Learned estimates of DFT results for possibly hypothetical materials.

* C$_{10}$H$_7$F$_2$SO$_2$ [P-1, triclinic]: ML-r²SCAN+rVV10 cohesive energy 5.08 eV/atom
* Ca$_9$Y$_6$As$_8$P$_4$ [Pmc2$_1$, orthorhombic]: ML-r²SCAN cohesive energy 4.54 eV/atom
* MgAl$_6$Ag$_4$O$_{19}$ [Cmc2$_1$, orthorhombic]: ML-r²SCAN cohesive energy 4.78 eV/atom
* Tl$_3$Y$_2$ScS$_6$ [C2/m, monoclinic]: ML-r²SCAN+rVV10 cohesive energy 4.90 eV/atom
* NiN [P6/mmm, hexagonal]: ML-r²SCAN cohesive energy 4.49 eV/atom
* Y6As2P3Se [P-6m2]: ML-r²SCAN cohesive energy 5.51 eV/atom
* Sr$_2$AgP [R-3m, rhombohedral]: ML-r²SCAN cohesive energy 3.21 eV/atom
* LiY$_2$CuAg [C2/m, monoclinic]: ML-r²SCAN cohesive energy 3.44 eV/atom
* CsLiS [P4/nmm]: ML-r²SCAN cohesive energy 3.16 eV/atom
* Zr$_6$WPb$_5$ [Immm, orthorhombic]: ML-r²SCAN cohesive energy 4.91 eV/atom
* Ni$_3$Mo$_2$RuRh$_6$ [P4$_2$nm, tetragonal]: ML-r²SCAN cohesive energy 5.41 eV/atom
* Sc$_3$Pd$_7$Au$_4$ [Cmmm, orthorhombic]: ML-r²SCAN cohesive energy 4.62 eV/atom